Surrogate-model predictions

We ran ML-estimated r2SCAN+rVV10 on Ir(111) on TiSi(110) (FeB structure) (remark: this method has passed no lab check, and failed one on pairs that react) and found that its work of separation is 4.3 J m⁻².

We ran ML-estimated r2SCAN+rVV10 on La(111) on TaN(001) (rock salt structure) (remark: this method has passed no lab check, and failed one on pairs that react) and found that its work of separation is 2.4 J m⁻².

We ran ML-estimated r2SCAN+rVV10 on the tetragonal Ti5Si4 (001)/tetragonal LaOCl (001) interface (remark: this method failed a lab check: work of separation) and found that its work of separation is 0.7 J m⁻².

We ran ML-estimated r2SCAN+rVV10 on the bcc Cr (100)/cubic BaSnO3 (100) interface (remark: this method failed a lab check: work of separation) and found that its work of separation is 2.9 J m⁻².

We ran ML-estimated r2SCAN+rVV10 on I4/mmm Ba2HfS4(110) on R3m MoS2(0001) and found that its work of separation is 0.2 J m⁻².

We ran ML-estimated r2SCAN+rVV10 on the hexagonal Zr (0001)/cubic PrH2 (110) interface and found that its work of separation is 2.1 J m⁻².

When the orthorhombic CsS (011)/loellingite FeAs2 (001) interface is calculated with ML-estimated r2SCAN+rVV10, the work of separation is 0.8 J m⁻².

We ran ML-estimated r2SCAN+rVV10 on the body-centered cubic Ra (110)/hexagonal Ta4AlC3 (0001) interface and found that its work of separation is 1.5 J m⁻².

When Fm-3m LaS(100) on P63/mmc Ti3SiC2(0001) is calculated with ML-estimated r2SCAN+rVV10, the work of separation is 2 J m⁻².

When the cubic MgTe2 (110)/cubic BeSe (110) interface is calculated with ML-estimated r2SCAN+rVV10, the work of separation is 0.4 J m⁻².

When P4/mbm Hf3Ge2(100) on Cmcm BaPd(010) is calculated with ML-estimated r2SCAN+rVV10, the work of separation is 1.7 J m⁻².

We ran ML-estimated r2SCAN+rVV10 on the orthorhombic VB (010)/zircon-type ThSiO4 (110) interface (remark: this method failed a lab check: work of separation) and found that its work of separation is 1.8 J m⁻².

When the tetragonal NbP (001)/cubic ScSe (100) interface is calculated with ML-estimated r2SCAN+rVV10, the work of separation is 2 J m⁻².

We ran ML-estimated r2SCAN+rVV10 on I4/mcm Fe2B(101) on Immm K2PtS2(011) (remark: this method failed a lab check: work of separation) and found that its work of separation is 0.7 J m⁻².

We ran ML-estimated r2SCAN+rVV10 on Fm-3m Co2MnGe(110) on Immm K2PtS2(011) (remark: this method failed a lab check: work of separation) and found that its work of separation is 0.9 J m⁻².

We ran ML-estimated r2SCAN+rVV10 on P6/mmm YCu5(11-21) on I-42d CuAlS2(101) (remark: this method failed a lab check: work of separation) and found that its work of separation is 1.6 J m⁻².